Machine-learning estimates, not calculations

crystal; theory; remark; result
P4/mbm Mo3B2(100) on Im-3m Nb(110); estimated r2SCAN+rVV10; -; work of separation per unit area 5.24 J/m2
cubic La(111) on top of palmierite-type Ba3V2O8(0001); estimated r2SCAN+rVV10; this method failed a lab check: work of separation; work of separation per unit area 0.71 J/m2
R-3 YI3(0001) on P63/mmc LiO(10-10); estimated r2SCAN+rVV10; -; work of separation per unit area 0.2 J/m2
C15 PrPt2(111) on top of rhombohedral InSe(0001); estimated r2SCAN+rVV10; this method failed a lab check: work of separation; work of separation per unit area 1.42 J/m2
chalcopyrite CuAlTe2(103) on top of trigonal CaMg2N2(0001); estimated r2SCAN+rVV10; -; work of separation per unit area 0.62 J/m2
orthorhombic Mo2C(010) on top of body-centered cubic Ta(111); estimated r2SCAN+rVV10; -; work of separation per unit area 5.49 J/m2
Fm-3m Pd(111) on Fd-3m ZrMo2(110); estimated r2SCAN+rVV10; -; work of separation per unit area 5.14 J/m2
P21/m TaSe3(10-1) on P213 PtAl(111); estimated r2SCAN+rVV10; -; work of separation per unit area 0.86 J/m2
rhombohedral RbHoSe2(0001) on top of tetragonal MnO2(100); estimated r2SCAN+rVV10; -; work of separation per unit area 0.48 J/m2
antifluorite K2S(111) on top of yellow TlI(111); estimated r2SCAN+rVV10; -; work of separation per unit area 0.34 J/m2
cubic TbHg(111) on top of B2 HoHg(110); estimated r2SCAN+rVV10; -; work of separation per unit area 2.2 J/m2
orthorhombic BaPdS2(010) on top of monoclinic SrSiO3(11-1); estimated r2SCAN+rVV10; -; work of separation per unit area 0.69 J/m2
orthorhombic SrCaGe(001) on top of cubic HfO2(111); estimated r2SCAN+rVV10; -; work of separation per unit area 0.82 J/m2
Al(001)/CrB-structured YSi(111) stack; estimated r2SCAN+rVV10; this method has passed no lab check, and failed one on pairs that react; interface separation energy 1.89 J/m2
I41md NbP(001) on Cmcm Al2TiO5(011); estimated r2SCAN+rVV10; this method failed a lab check: work of separation; work of separation per unit area 1.39 J/m2
cubic perovskite RbGeI3(100) on top of matlockite-type PbBrF(001); estimated r2SCAN+rVV10; -; work of separation per unit area 0.2 J/m2
monoclinic HfTe3(001) on top of rhombohedral Y2C(10-14); estimated r2SCAN+rVV10; -; work of separation per unit area 1.84 J/m2
tetragonal FePd(001) on top of cubic GaAs(111)B; estimated r2SCAN+rVV10; this method failed a lab check: work of separation; work of separation per unit area 2.61 J/m2
cubic Ir(111) on top of hexagonal PtSn(10-11); estimated r2SCAN+rVV10; -; work of separation per unit area 3.19 J/m2
cubic KZnF3(100) on top of cubic KMgF3(100); estimated r2SCAN+rVV10; -; work of separation per unit area 1.38 J/m2
tetragonal CoSn2(110) on top of cubic antiperovskite Na3OCl(100); estimated r2SCAN+rVV10; this method failed a lab check: work of separation; work of separation per unit area 1.22 J/m2
cubic Yb(100) on top of cubic ZrMo2(111); estimated r2SCAN+rVV10; -; work of separation per unit area 2.52 J/m2
I-42m V3S(100) on P21212 Pd7Se4(110); estimated r2SCAN+rVV10; -; work of separation per unit area 3.15 J/m2
Pm-3m YZn(100) on P21/m HfSe3(101); estimated r2SCAN+rVV10; this method failed a lab check: work of separation; work of separation per unit area 3.52 J/m2